Machine-learning estimates, not calculations

cesium(100) (Im-3m) with a ditantalum nitride (0001) (P-31m) overlayer | estimated r2SCAN+rVV10 | work of interfacial separation: 1.3 J/m^2
Fd-3m LaPt2(110) on Im-3m Nb(110) | estimated r2SCAN+rVV10 | work of interfacial separation: 3.61 J/m^2
lanthanum bismuthide (100) (Fm-3m) with a zirconium monosulfide (001) (P4/nmm) overlayer | estimated r2SCAN+rVV10 | work of interfacial separation: 0.54 J/m^2
iron(II) fluoride (101) (P42/mnm) with an indium phosphide (100) (F-43m) overlayer | estimated r2SCAN+rVV10 | work of interfacial separation: 0.6 J/m^2
NaRhO2(10-14) (R-3m) with an indium monotelluride (111) (Fm-3m) overlayer | estimated r2SCAN+rVV10 (remark: this method failed a lab check: work of separation) | work of interfacial separation: 0.92 J/m^2
TmTl(111) (Pm-3m) with a LuMg(110) (Pm-3m) overlayer | estimated r2SCAN+rVV10 | work of interfacial separation: 2.01 J/m^2
RuGa2(010) (Fddd) with a titanium dioxide (100) (P42/mnm) overlayer | estimated r2SCAN+rVV10 | work of interfacial separation: 0.82 J/m^2
dicalcium germanide (100) (Pnma) with a lanthanum antimonide (100) (Fm-3m) overlayer | estimated r2SCAN+rVV10 (remark: this method failed a lab check: work of separation) | work of interfacial separation: 0.91 J/m^2
TiRe(110) (Pm-3m) with a nickel germanide (001) (Pnma) overlayer | estimated r2SCAN+rVV10 | work of interfacial separation: 3.95 J/m^2
strontium titanate (110) (Pm-3m) with an Y3Ge4(001) (Cmcm) overlayer | estimated r2SCAN+rVV10 (remark: this method failed a lab check: work of separation) | work of interfacial separation: 1.99 J/m^2
aluminum tantalate (010) (Pbcn) with an yttrium disilicate (010) (C2/m) overlayer | estimated r2SCAN+rVV10 | work of interfacial separation: 1.82 J/m^2
Pm-3m TbHg(110) on P-3m1 Ho2O2Se(01-11) | estimated r2SCAN+rVV10 (remark: this method failed a lab check: work of separation) | work of interfacial separation: 1.68 J/m^2
YCo5(0001) (P6/mmm) with a BaNbO3(111) (Pm-3m) overlayer | estimated r2SCAN+rVV10 | work of interfacial separation: 3.32 J/m^2
V2GaC(0001) (P63/mmc) with a lanthanum monoselenide (100) (Fm-3m) overlayer | estimated r2SCAN+rVV10 | work of interfacial separation: 2.16 J/m^2
molybdenum(110) (Im-3m) with a Pd20Te7(11-20) (R-3) overlayer | estimated r2SCAN+rVV10 | work of interfacial separation: 3.91 J/m^2
Ca2ZnN2(110) (I4/mmm) with a lanthanum niobate (110) (C2/c) overlayer | estimated r2SCAN+rVV10 | work of interfacial separation: 1.01 J/m^2
P63mc AlN(0001)B on P63/mmc MoS2(0001) | estimated r2SCAN+rVV10 | work of interfacial separation: 0.63 J/m^2
aluminum(100) (Fm-3m) with a Co2MnGa(100) (Fm-3m) overlayer | estimated r2SCAN+rVV10 | work of interfacial separation: 4.96 J/m^2
indium antimonide (100) (F-43m) with a platinum(111) (Fm-3m) overlayer | estimated r2SCAN+rVV10 (remark: this method failed a lab check: work of separation) | work of interfacial separation: 2.5 J/m^2
titanium disilicide (010) (Fddd) with a Zr5Al3C(0001) (P63/mcm) overlayer | estimated r2SCAN+rVV10 | work of interfacial separation: 3.79 J/m^2
LaCuO3(10-14) (R-3c) with a thorium monotelluride (110) (Pm-3m) overlayer | estimated r2SCAN+rVV10 | work of interfacial separation: 5.88 J/m^2
FeCo(110) (Pm-3m) with a niobium diboride (11-20) (P6/mmm) overlayer | estimated r2SCAN+rVV10 | work of interfacial separation: 4.34 J/m^2
P63/mmc Hf(0001) on I4/mmm WSi2(101) | estimated r2SCAN+rVV10 | work of interfacial separation: 4.42 J/m^2
potassium(110) deposited on polar orthorhombic hafnia-structured zirconia(210) | estimated r2SCAN+rVV10 (remark: this method failed a lab check: a work of adhesion's change between two substrates) | work of separation (WoS): 0.77 J/m^2